# Machine-learning estimates for real and hypothetical materials

Ba4Sn3O10 (I4/mmm, tetragonal), (100) surface, from the bulk band edges by ML-r²SCAN -> ionization energy 4.89 eV
Ag3ScO3 (P-3m1, trigonal), (10-11) surface, from the bulk band edges by ML-r²SCAN -> ionization energy 5.24 eV
Y8OsSi7O28 (Cm, monoclinic), (001) surface, from the bulk band edges by ML-HSE06 -> ionization energy 5.94 eV
CdGa2Se4 (I-4, tetragonal), (103) surface, from the bulk band edges by ML-r²SCAN -> ionization energy 6.49 eV
CdMnAl4S8 (P-4, tetragonal), (110) surface, from the bulk band edges by ML-HSE06 -> ionization energy 7.58 eV
Li2PdF4 (P21/c, monoclinic), (001) surface, from the bulk band edges by ML-HSE06 -> ionization energy 7.21 eV
ZnFeAsO6 (P-42m, tetragonal), (101) surface, from the bulk band edges by ML-HSE06 -> ionization energy 8.17 eV
LaBO3 (Cmcm, orthorhombic), (190) surface, from the bulk band edges by ML-r²SCAN -> ionization energy 6.22 eV
HgZnS2 (Cm, monoclinic), (22-1) surface, from the bulk band edges by ML-HSE06 -> ionization energy 6.31 eV
KSmO2 (R-3m), (10-14) surface, from the bulk band edges by ML-r²SCAN (remark: 4f levels left out) -> ionization energy 4.29 eV
K6Na2Ti8S31 (Pnma, orthorhombic), (210) surface, from the bulk band edges by ML-r²SCAN+rVV10 -> ionization energy 4.87 eV
C6H8ClCuBr2 (C2/c, monoclinic), (001) surface, from the bulk band edges by ML-r²SCAN+rVV10 -> ionization energy 4.76 eV
Sr2V2O7 (P-1), (001) surface, from the bulk band edges by ML-r²SCAN -> ionization energy 6.71 eV
Bi3InS6 (Cmc21, orthorhombic), (110) surface, from the bulk band edges by ML-r²SCAN+rVV10 -> ionization energy 6.13 eV
BaAs2S4 (Cc, monoclinic), (110) surface, from the bulk band edges by ML-HSE06 -> ionization energy 5.92 eV
AlSiCN (R3m, rhombohedral), (11-20) surface, from the bulk band edges by ML-HSE06 -> ionization energy 5.98 eV
Sr2Gd9Ga5S23 (P21, monoclinic), (001) surface, from the bulk band edges by ML-HSE06 -> ionization energy 6.08 eV
CsScTe2 (R-3m), (10-14) surface, from the bulk band edges by ML-HSE06 -> ionization energy 4.26 eV
FrBi2F7 (Cmmm, orthorhombic), (201) surface, from the bulk band edges by ML-r²SCAN -> ionization energy 6.80 eV
Rb3PO4 (Cm, monoclinic), (11-1) surface, from the bulk band edges by ML-r²SCAN -> ionization energy 3.83 eV
Cs3As5O9 (P31m, trigonal), (11-20) surface, from the bulk band edges by ML-HSE06 -> ionization energy 5.80 eV
Ni2GeO4 (Pnma, orthorhombic), (103) surface, from the bulk band edges by ML-r²SCAN+U -> ionization energy 7.05 eV
Sr4PtTi3O12 (P4/m, tetragonal), (100) surface, from the bulk band edges by ML-HSE06 -> ionization energy 6.68 eV
BaAg4S3 (Cmcm, orthorhombic), (001) surface, from the bulk band edges by ML-HSE06 -> ionization energy 4.22 eV